Learned estimates of DFT results for materials that may not exist:

We ran ML-r2SCAN+U on the (20-1) surface of Gd2MgZrO6 [C2/m] (from the bulk band edges) and found that its ionization energy is 6.22 eV.
We ran ML-HSE06 on the (001) facet of CoHf2O5 [P2_1/m] (from the bulk band edges) and found that its ionization energy is 7.02 eV.
We ran ML-HSE06 on the (100) facet of BaMnTaN3 [Cc] (from the bulk band edges) and found that its ionization energy is 2.81 eV.
We ran ML-HSE06 on the (40-1) facet of C8H18N2O4 [C2/m] (from the bulk band edges) and found that its ionization energy is 6.76 eV.
When the (100) facet of Al2BiSb [I-42d] (from the bulk band edges) is calculated with ML-r2SCAN+rVV10, the ionization energy is 4.85 eV.
When the (211) surface of Sr5Mn5O13 [P4/m] (from the bulk band edges) is calculated with ML-r²SCAN, the ionization energy is 4.67 eV.
When the (130) facet of Na3InAs2 [Ibam] (from the bulk band edges) is calculated with ML-HSE06, the ionization energy is 3.42 eV.
We ran ML-r²SCAN on the (01-1) surface of K4CuTi2O7 [P-1] (from the bulk band edges) and found that its ionization energy is 3.82 eV.
We ran ML-HSE06 on the (20-25) facet of Na3Co3MnO8 [R-3m] (from the bulk band edges) and found that its ionization energy is 5.62 eV.
We ran ML-r²SCAN on the (10-1) surface of SnF2 [C2/c] (from the bulk band edges) and found that its ionization energy is 5.70 eV.
We ran ML-r2SCAN+rVV10 on the (11-20) facet of Na6BaO4 [P6_3mc] (from the bulk band edges) and found that its ionization energy is 2.65 eV.
When the (11-20) facet of BiFeO3 [P6_3cm] (from the bulk band edges) is calculated with ML-r²SCAN, the ionization energy is 5.47 eV.